ML estimates (not first-principles results)

Crystal & Symmetry & Theory & Result \\
\hline
monoclinic Nb$_{4}$O$_{15}$Sr$_{3}$Ti & Pc & ML-DFT-r2SCAN & electronic permittivity by r2SCAN 4.99 \\
rhombohedral As$_{2}$Cs$_{6}$TeZn & R$\bar{3}$m & ML-DFT-HSE06 & electronic permittivity 4.47 \\